According to ML-r2SCAN, BaTb$_2$PtO$_5$ (space group Pnma, #62) (temperature: 300) has an isotope-pure κ$_{ph}$ at T = 300 K, averaged over directions (BTE, r2SCAN) of 1.97 W/m·K.